Predictions of a model fitted to DFT

At the ML-r²SCAN+rVV10 level, amorphous Ta38Zr27W21La14 oxide (remark: a learned potential made the glass) shows a density ρ of 6.6 g/cm³.

At the ML-DFT-r2SCAN level, AuCa<sub>5</sub>Al<sub>6</sub> (space group Immm, No. 71) shows a plasma energy of 3.6 eV.

At the ML-r²SCAN+rVV10 with HSE06 band edges level, the Cu(111) (Fm-3m)/Ag<sub>2</sub>SeO<sub>4</sub>(001) (Fddd) interface (remark: this method failed a lab check) shows a Schottky barrier height for electrons of 0.5 eV.

According to ML-RPBE, the (411) surface of Ni8Al (space group I4/mmm) has a workfunction of 4.5 eV.

At the ML-r²SCAN+rVV10 level, Ag(111) bonded to YSi(111) (remark: this method failed a lab check) shows a W<sub>sep</sub> of 1.9 J/m².

At the ML-DFT-r2SCAN level, Pt2TiO6 (space group P-31m) shows an isotope-pure κ<sub>ph</sub> at T = 300 K, averaged over directions (BTE, r2SCAN) of 22 W/(m K).

At the ML-r²SCAN+rVV10 level, amorphous Fe80Sc20 oxynitride with 31% N (remark: a learned potential made the glass) shows a density ρ of 5.0 g/cm³.

At the ML-r²SCAN on a learned potential's paths level, migration of the nitrogen vacancy in Cr<sub>9</sub>C<sub>7</sub>N<sub>2</sub> (space group Amm2, No. 38) (path: the easiest) shows an activation barrier for hopping of 3.7 eV.